Machine-learning estimates, not calculations

F-43m GaP(111)B deposited on Fd-3m C(111)
functional: surrogate r2SCAN+rVV10
work of separation: 3.7 J/m²